Learned estimates of DFT results for known or invented materials (not simulated directly):

- monoclinic Mn4MgO8 in P2_1/c: ML-HSE06 formation energy -2.0 eV/atom